# Learned estimates of DFT results for possibly hypothetical materials (not simulated directly)

With ML-HSE, we obtain for LaSnSe2Br [No. 62] a predicted band gap of 1.88 eV.
With ML-r²SCAN, we obtain for Pd8Sb2Bi [No. 12] a formation energy of -0.35 eV per atom.
Calculations on the (10-1) facet of Sr5Te6 [No. 12] with ML-r²SCAN yield a surface energy of 0.32 J/m².
With ML-r²SCAN, we obtain for MgPtNpO6 [P-31c] a hole mass of 5.5 m_e.
Calculations on a-Si0.74Ca0.26OxNy (N/(N+O) = 0.48) with ML-r2SCAN with HSE06's shift (remark: a learned potential made the glass; this method failed a lab check) yield a predicted Tauc gap of 5.14 eV.
Calculations on the InGaP2(110)–RuGa interface with ML-r²SCAN yield an interface energy of 0.58 J/m².
Calculations on Te dissolved in Pd at 550 K with ML-r²SCAN yield a free energy of segregation to grain boundaries of -0.54 eV.
With an ML model of a dielectric-dependent hybrid with spin–orbit coupling, we obtain for a Sr0.5Pb0.5TiO3/K0.5Ag0.5NbO3 heterostructure, pseudomorphic on BaTiO3(001) (remark: this method failed a lab check) an electron barrier from the first layer into the second of -0.55 eV.
With ML-r2SCAN+rVV10, we obtain for RbTlMn3Te4 [No. 55] a static dielectric constant of 14.0.
With ML-r2SCAN with HSE06 band edges, we obtain for NbN on c-BN(110) (remark: this method failed a lab check) an electron barrier of 3.28 eV.
With ML-r²SCAN, we obtain for Rh5VBe4Zn3 [No. 107] a shear modulus of 96 GPa.
With ML-r2SCAN+rVV10, we obtain for C49 ZrSi2(001)/cubic RbCaF3(110) (remark: this method failed a lab check) a work of separation of 0.80 J/m².
With ML-r²SCAN, we obtain for InCuSi2 [No. 63] a predicted band gap of 0.00 eV.
Calculations on LaDyZnFeIr [P4mm] with ML-r²SCAN (remark: 4f levels left out) yield a predicted band gap of 0.00 eV.
With ML-r²SCAN, we obtain for AuAsF7 [No. 205] a bulk modulus of 21.7 GPa.
Calculations on the (111) surface of LaRuRhGa2 [P4/nmm] with ML-r²SCAN yield an adsorption energy of H by r2SCAN of -0.86 eV.
With ML-r²SCAN, we obtain for Ni and Sc on each other's sites in Sc3NiN4 [Immm] (charge: 0) an energy to exchange two nearby atoms of 2.26 eV.
With ML-r²SCAN, we obtain for MnNi4Zn [C2/m] a formation energy of -0.14 eV per atom.
With ML-HSE, we obtain for an interstitial hafnium atom in ordered MoSe1.5S0.5 [No. 156] (remark: further charges may be stable) a transition level above valence band (+1/0) of 1.11 eV.
Calculations on Pd(111) on NbO(110) (niobium monoxide structure) with ML-r2SCAN+rVV10 (remark: this method failed a lab check) yield a work of separation of 3.63 J/m².
Calculations on a gallium atom occupying a silicon lattice site in Si3N4 [No. 159] with an ML model of the study of a defect (r2SCAN, against HSE06's band edges, with one trapped carrier's self-interaction removed) (remark: further charges may be stable) yield a defect's formation energy in mid-gap, under the growth that favours it of 0.39 eV.
With ML-r2SCAN+U, we obtain for AcCr3(BO3)4 [No. 155] a hole mass of 4.6 m_e.
With ML-r²SCAN, we obtain for TiTaVB6 [No. 187] a phonon-limited resistivity at 300 K of 10.0 μΩ cm.
With ML-r2SCAN with HSE06 band edges, we obtain for a nickel atom occupying an arsenic lattice site in ZnGa2GeAs4 [No. 121] (remark: further charges may be stable) a transition level above valence band (0/-1) of 0.36 eV.